Ba3Ag4Zn2 in C2/m was studied in ML-DFT (r2SCAN), where its elastic constant C33 equals 49 GPa.
Within ML-r2SCAN+rVV10, the cubic Mo3Si(100)/tetragonal Co2B(211) interface is found to have a shortest distance across the interface of 2.18 angstrom.